Estimates, from a fitted model

# ML-estimated c lattice parameter [Å]; ML-estimated volume per atom V₀ [Å³ per atom]
CaTa1.3Nb2.7O11 (No. 182), 12.15 12.90
Sr2Ni8As3 (No. 137), 5.68 15.16
Al3Pt9B4 (No. 190), 5.74 12.96
NaP4Se8ClO24 (No. 79), 9.74 14.36
Y1.5Tb0.5Ni1.9Mg (No. 127), 4.898 20.9
YbPt2Ge (No. 139), 7.62 17.27
Sr3NiIr2O9 (No. 194), 12.06 12.31
CuGaS1.71Te0.29 (No. 122), 12.54 19.82
CrAs0.92P0.08 (No. 194), 7.25 15.27
Cs1.97Rb0.03TeBr6 (No. 128), 10.66 36.2
EuFe3(BS3)4 (No. 155), 9.98 18.12
Ag3Sb0.21As0.79S3 (No. 161), 9.29 21.3
GdMgRu (No. 189), 5.09 21.1
TiPd4 (No. 87), 5.16 14.64
Y3Cr0.75Mn2.25Ga2Si (No. 189), 4.928 19.44
Gd2TeO5 (P4/n), 8.09 14.93
KV2SbO8 (P-3), 8.08 15.32
Na4C3SO11 (No. 165), 10.50 11.98
SiSnS (No. 129), 8.79 21.9